ML estimates for materials that may not exist (not first-principles results).

## Ag2SnF6 (P21/c)
ML-DFT-r2SCAN results
remark: without LO-TO splitting
highest zone-center phonon: 547 cm-1

## ReNiPO7 (P-1)
ML-r²SCAN+U+rVV10 results
estimated band gap: 3.4 eV

## KCu3Te2 (C2/m)
ML-r²SCAN+rVV10 results
estimated band gap: 0.8 eV

## Hg2Mg2Ag3Tl5Na2S14 (P2_1), (100) slab
ML-DFT-r2SCAN results
surface energy: 0.3 J/m2